Machine-learning estimates, not calculations

hexagonal gallium nitride (112̄0) on a polar orthorhombic zirconia(210) substrate by ML-predicted r2SCAN+rVV10 → work of separation (WoS) 1.59 J m⁻²
body-centered cubic sodium(100) on a 1:2 ordered perovskite barium magnesium niobate (101̄2) substrate by ML-predicted r2SCAN+rVV10 (remark: this method failed a lab check: work of separation) → work of separation (WoS) 0.66 J m⁻²
fcc copper(100) on a cubic Pd₃Sn(100) substrate by ML-predicted r2SCAN+rVV10 → work of separation (WoS) 3.63 J m⁻²
titanium disilicide (001) [Fddd] on a γ-Ni(100) substrate by ML-predicted r2SCAN+rVV10 → work of separation (WoS) 5.05 J m⁻²
hexagonal vanadium aluminum carbide (101̄0) on a trigonal tellurium(101̄0) substrate by ML-predicted r2SCAN+rVV10 (remark: this method failed a lab check: work of separation) → work of separation (WoS) 1.42 J m⁻²
P4/mbm Mo3B2(100) on Fd-3m LaMg2(100) by ML-predicted r2SCAN+rVV10 → work of separation (WoS) 3.27 J m⁻²
body-centered cubic molybdenum(110) on a mullite-type Bi₂Al₄O₉(010) substrate by ML-predicted r2SCAN+rVV10 (remark: this method failed a lab check: work of separation) → work of separation (WoS) 1.57 J m⁻²
Fm-3m CsF(110) on Pm-3m KZnF3(100) by ML-predicted r2SCAN+rVV10 → work of separation (WoS) 0.64 J m⁻²
hexagonal niobium diboride (112̄0) on a tetragonal Ba₄As₂O(001) substrate by ML-predicted r2SCAN+rVV10 (remark: this method failed a lab check: work of separation) → work of separation (WoS) 1.66 J m⁻²
cubic thallium hexachloroplatinate (110) on a tetragonal barium hydride iodide (001) substrate by ML-predicted r2SCAN+rVV10 → work of separation (WoS) 0.27 J m⁻²
body-centered cubic niobium(100) on an orthorhombic palladium diselenide (001) substrate by ML-predicted r2SCAN+rVV10 (remark: this method failed a lab check: work of separation) → work of separation (WoS) 3.53 J m⁻²
cubic LaZn(100) on an orthorhombic cesium lead bromide (010) substrate by ML-predicted r2SCAN+rVV10 (remark: this method failed a lab check: work of separation) → work of separation (WoS) 1.47 J m⁻²
Pm-3m CuAu3(100) on Fm-3m ThN(100) by ML-predicted r2SCAN+rVV10 → work of separation (WoS) 2.53 J m⁻²
orthorhombic Y₃Ge₅(001) on a cubic Cu₃Au(100) substrate by ML-predicted r2SCAN+rVV10 → work of separation (WoS) 2.71 J m⁻²
CsCl-type TbMg(110) on a cubic scandium antimonide (100) substrate by ML-predicted r2SCAN+rVV10 → work of separation (WoS) 1.5 J m⁻²
antifluorite potassium telluride (111) on a monoclinic nickel phosphorus trisulfide (001) substrate by ML-predicted r2SCAN+rVV10 → work of separation (WoS) 0.35 J m⁻²
cubic SrPd₂(111) on a face-centered cubic platinum(111) substrate by ML-predicted r2SCAN+rVV10 → work of separation (WoS) 2.96 J m⁻²
Imm2 Cu2GeTe3(121) on Fddd RuAl2(111) by ML-predicted r2SCAN+rVV10 (remark: this method failed a lab check: work of separation) → work of separation (WoS) 1.7 J m⁻²
Ir(001) on HfSiO4(100) (zircon structure) by ML-predicted r2SCAN+rVV10 (remark: this method failed a lab check: a work of adhesion's change between two substrates) → interfacial cleavage energy 1.12 J m⁻²
rhombohedral SrZrN₂(101̄4) on a silica(001) [P4₁2₁2] substrate by ML-predicted r2SCAN+rVV10 → work of separation (WoS) 2.67 J m⁻²
tetragonal iron platinum (001) on a tetragonal Ba₃TiS₅(001) substrate by ML-predicted r2SCAN+rVV10 (remark: this method failed a lab check: work of separation) → work of separation (WoS) 1.06 J m⁻²
tetragonal barium peroxide (110) on a cubic indium phosphide (110) substrate by ML-predicted r2SCAN+rVV10 → work of separation (WoS) 0.54 J m⁻²
α-GaF₃(011̄2) on a monoclinic Al₂Ge₂O₇(111̄) substrate by ML-predicted r2SCAN+rVV10 → work of separation (WoS) 0.88 J m⁻²
trigonal MgO₂H₂(0001) on a monoclinic Ga₄GeO₈(201̄) substrate by ML-predicted r2SCAN+rVV10 → work of separation (WoS) 0.55 J m⁻²
half-Heusler yttrium platinum antimonide (100) on a trirutile magnesium antimonate (001) substrate by ML-predicted r2SCAN+rVV10 → work of separation (WoS) 2.89 J m⁻²
Im-3m Na(110) on Pnma FeB(110) by ML-predicted r2SCAN+rVV10 → work of separation (WoS) 1.29 J m⁻²
tetragonal PdHg(111) on a tetragonal K₂HgO₂(001) substrate by ML-predicted r2SCAN+rVV10 (remark: this method failed a lab check: work of separation) → work of separation (WoS) 0.55 J m⁻²
cubic ScPt₃(100) on a tetragonal MgAs₄(100) substrate by ML-predicted r2SCAN+rVV10 (remark: this method failed a lab check: work of separation) → work of separation (WoS) 2.15 J m⁻²
cubic BaMoO₃(100) on an orthorhombic Sr₂SnS₄(100) substrate by ML-predicted r2SCAN+rVV10 (remark: this method failed a lab check: work of separation) → work of separation (WoS) 1.07 J m⁻²
scandium(0001) bonded to C-terminated Ti₃AlC(001) (antiperovskite type) by ML-predicted r2SCAN+rVV10 (remark: this method has passed no lab check, and failed one on pairs that react) → interfacial cleavage energy 3.26 J m⁻²
cubic hafnium carbide (100) on a rhombohedral PdCoO₂(0001) substrate by ML-predicted r2SCAN+rVV10 → work of separation (WoS) 3.88 J m⁻²
Pnma Ni2Si(101) on I4/mmm In(001) by ML-predicted r2SCAN+rVV10 → work of separation (WoS) 2.25 J m⁻²